Estimates for ideal, clean interfaces

According to ML-predicted r2SCAN+rVV10, a cubic NbC(100)/hexagonal TaSi2(0001) junction has a work per unit area to separate the interface into two free surfaces of 2.44 J/m².